Estimates, from a fitted model

For each compound: ML-estimated static dielectric constant ε(0); ML-estimated shear modulus [GPa]
Cu₀.₇₇Sr₀.₂₃MnO₃ is 23.3 110
Na₀.₉₃₆K₂.₁₈₄VO₄ is 7.5 17
ScNO₃ is 8.8 29
ErTiNbO6 is 25.5 72
Ba1.92Nd0.04Ce0.04MgGe1.8Si0.2O7 is 8.9 38
Co₂TiS₄ is 30.7 49
La₆MoO₁₂ is 26.2 53
EuBi2Se4Br is 32.8 18
RbCeSbWS₈ is 13.9 11
SmScSe3 is 21.4 33
Ge₃(CrO₃)₄ is 11.5 110
Ti₃Si₂Ag₄W₆O₃₀ is 26.7 45
Cs0.2Rb0.8NdNb2O7 (Pmc21) is 56 52
Ho2Pt2O7 is 13.4 90
BaSr₂Si₂O₇ is 10.9 43
Nd3SbO7 is 22.3 77